Approximate values: calculated results with some random noise added.

Approximate r²SCAN+rVV10 with HSE06 band edges predicts the VBO (BaWO$_4$ relative to TiO$_2$) for the tetragonal BaWO$_4$(101)/TiO$_2$(101) [P4$_2$/mnm] heterojunction to be -1.4 eV.
Approximate HSE06 (2+/+) charge transition level above the VBM for F on O's site next to W on In's site in InGaZnO4 (P2/m, an ordered alloy) (remark: at or just beyond a band edge in HSE06): about 3.29 eV.
For reference, the approximate r2SCAN ΔE$_{seg}$ (Si$_{0.25}$Ge$_{0.75}$ bulk → interface) for Bi substituting for Ge or Si at the interface of Ge grown on Si$_{0.25}$Ge$_{0.75}$(001) (0.79·10¹⁴ at./cm²) (remark: the alloy is an ordered stand-in) is about -0.02 eV.
With exchange and correlation described by approximate r2SCAN, the peak energy of the highest guest-atom jump for Ga-vacancy-assisted migration of Ga-site Ge in GaN (charge state -2) is about 2.7 eV.
Note that the approximate HSE06 ΔE$_{seg}$ (In$_{0.5}$Ga$_{0.5}$P bulk → interface) for an interstitial copper atom at the interface of In$_{0.5}$Ga$_{0.5}$P grown on (001)-oriented GaAs (1.56·10¹⁴ at./cm²) is about 0.1 eV.
The approximate HSE06 data give the E$_b$ (E$_F$ at midgap, isolated defects minus complex) for the O$_{As}$–O$_{As}$ complex in AlAs (remark: the host may rearrange around O_As–O_As(0)) as about 1.1 eV.
Approximate HSE06 puts the CBO (Si$_{0.75}$Ge$_{0.25}$ relative to Si) for the Si$_{0.75}$Ge$_{0.25}$/Si(001) interface (remark: the alloy is an ordered stand-in) at about 0.1 eV.
For an interstitial chlorine atom at the interface of In$_{0.25}$Ga$_{0.75}$N grown on (0001)-oriented GaN (2.85·10¹⁴ at./cm²), approximate r2SCAN gives the shift of the VBO and CBO (In$_{0.25}$Ga$_{0.75}$N − GaN) as about 1.0 eV.
